A fitted model's guesses for real and hypothetical materials (not first-principles results):

ML-DFT (r2SCAN) run on TiMnAuAl in I-4m2, tetragonal finished: predicted band gap = 0.0 eV